Machine-learning estimates, not calculations

CaF2 [Fm-3m], La migration by the interstitial mechanism, fluorite-type, charge +3
functional: ML-predicted HSE06
migration barrier: 2.98 eV

Sc2O3 [Ia-3], interstitial Br in the +1 charge state, bixbyite
functional: estimated HSE06
migration barrier: 1.62 eV

zinc-blende ZnS, -2 state of Sr_Zn + V_Zn complex
functional: ML-estimated HSE06
hopping barrier for long-range diffusion: 1.7 eV

GaN, vacancy-mediated P_Ga (V_Ga partner) [-3], wurtzite
functional: ML-estimated r2SCAN
migration barrier: 3.01 eV

GaAs, mobile interstitial I in charge state +3, zinc-blende
functional: surrogate r2SCAN
hopping barrier for long-range diffusion: 1.66 eV

Y3Al5O12 [Ia-3d], Se_O–V_O complex in the +2 charge state, garnet
functional: ML-estimated HSE06
migration barrier: 2.22 eV

GeO2, Nb in interstitial configuration with charge +2, α-quartz
functional: surrogate r2SCAN
rate-limiting migration barrier: 0.93 eV

ZrO2, Se_O bound to a nearest-neighbour O vacancy carrying total charge +2, monoclinic
functional: ML-r2SCAN
migration barrier: 2.35 eV